- orthorhombic BeZnS2 (Pmc21), beryllium interstitial (Be_i): ML-r2SCAN with HSE06 band edges (remark: further charges may be stable) (+/0) CTL above the VBM 2.97 eV
- BaYCuTe3 (Cmcm), Sr on Cu's site: ML-HSE06 (remark: further charges may be stable) (+/0) CTL above the VBM 1.15 eV
- tetragonal TiSnO4 (I41md), hydrogen at an interstitial site (H_i): ML-r2SCAN with HSE06 band edges (remark: further charges may be stable) (+/0) CTL above the VBM 3.19 eV
- monoclinic Sr3Ge2As4 (P21/c), missing arsenic atom (v_As): ML-HSE06 (remark: further charges may be stable) (+/0) CTL above the VBM 1.28 eV
- tetragonal AgGa3As2Se2 (P-4m2), arsenic-site sulfur (S_As): ML-r2SCAN with HSE06 band edges (remark: further charges may be stable) (+/0) CTL above the VBM 0.96 eV
- monoclinic BiIn3S4 (Cc), sulfur-site fluorine (F_S): ML-HSE06 (remark: further charges may be stable) (+/0) CTL above the VBM 1.19 eV
- triclinic Ba2NdSbO6 (P-1), missing neodymium atom (v_Nd): ML-r2SCAN with HSE06 band edges (remark: further charges may be stable; 4f levels left out) (+/0) CTL above the VBM 1.19 eV
- orthorhombic iron disilicide, hydrogen at an interstitial site (H_i): ML-r2SCAN with HSE06 band edges (remark: further charges may be stable) (+/0) CTL above the VBM 1.33 eV
- hexagonal tungsten disulfide (WS2) (P63/mmc), tungsten-site vanadium: ML-r2SCAN+rVV10 with HSE06 band edges (remark: further charges may be stable) (+/0) CTL above the VBM 0.01 eV
- orthorhombic La2WO6 (Pmn21), oxygen-site fluorine (F_O): ML-HSE06 (remark: further charges may be stable) (+/0) CTL above the VBM 3.63 eV
- triclinic RuMo2Se4 (P-1), hydrogen at an interstitial site (H_i): ML-HSE06 (remark: further charges may be stable) (+/0) CTL above the VBM 0.87 eV
- trigonal SrZn5As4 (P-3m1), arsenic-site selenium (Se_As): ML-r2SCAN with HSE06 band edges (remark: further charges may be stable) (+/0) CTL above the VBM 0.66 eV